Surrogate-model predictions

[estimated HSE06] wurtzite BeO (P63mc), complex of Fe in place of one Be atom and Mo substituting for Be: energy gain upon Fe_Be(+1) + Mo_Be(+2) → Fe_Be–Mo_Be(+3) = -1.49 eV
[ML-HSE06] wurtzite AlN (P63mc), Mn substituting for Al immediately neighbouring substitutional Si on the Al site: binding energy (positive if they attract) (Mn_Al(+2) + Si_Al(+1) → Mn_Al–Si_Al(+3)) = -1.09 eV
[estimated HSE06] monoclinic ZrO2 (P21/c), Li_Zr-W_Zr pair: binding energy (positive if they attract) (Li_Zr(-3) + W_Zr(+2) → Li_Zr–W_Zr(-1)) = 1.62 eV
[ML-HSE06] zinc-blende GaSb, interstitial H atom and the S-on-Sb substitution on neighbouring sites: binding energy associated with S_Sb(+1) + H_i(-1) → S_Sb–H_i(0) = 1.15 eV